ML-r²SCAN+rVV10 gives Pt(111) on CrB-structured NbB(010) (remark: this method failed a lab check) a work of separation of 5.31 J m⁻².